Sc impurity in Au at T = 750 K by ML-r2SCAN meta-GGA -> grain boundary segregation free energy -0.14 eV
KNaRu2O6 in P4/mmm, (101) surface, from the bulk band edges by ML-HSE06 hybrid DFT -> ionization energy 6.07 eV
Co6Pd3B in P63/mmc by ML-r2SCAN meta-GGA -> bulk modulus B 193 GPa
glassy P<sub>24</sub>Se<sub>76</sub> by ML-r2SCAN meta-GGA (remark: a learned potential made the glass) -> DC dielectric constant 9.9
barium selenide BaSe<sub>2</sub> in #20 by ML-r2SCAN and r2SCAN+rVV10 -> static dielectric constant 11.3
glassy Al<sub>0.61</sub>Y<sub>0.21</sub>Zr<sub>0.18</sub>O<sub>1.59</sub> by ML-r2SCAN+rVV10 (remark: a learned potential made the glass) -> mass density (ρ) 4.13 g/cm³
cubic ZrC(100) grown on rhombohedral Bi<sub>2</sub>Se<sub>3</sub>(0001) by ML-r2SCAN+rVV10 (remark: this method failed a lab check) -> separation work 0.53 J/m^2
Mg4RhCu3 in P4/mmm by ML-r2SCAN meta-GGA -> plasma frequency ω<sub>p</sub> 6.33 eV